Machine-learning estimates, not calculations

1. Fm-3m Rb2O(110) on P-4m2 InGaAs2(100) [zincblende (110)]: ML-predicted r2SCAN+rVV10 interfacial work of separation 0.84 J/m^2
2. trigonal SrSb2O6(11-20) on a hexagonal Na3Sb(10-10) substrate: ML-predicted r2SCAN+rVV10 interfacial work of separation 1.21 J/m^2
3. I4/mcm Nb5Si3(110) on Pnma Co2Si(001): ML-predicted r2SCAN+rVV10 interfacial work of separation 4.43 J/m^2
4. tetragonal Y2BiO2(001) on a Cu3Au-type VIr3(110) substrate: ML-predicted r2SCAN+rVV10 interfacial work of separation 3.2 J/m^2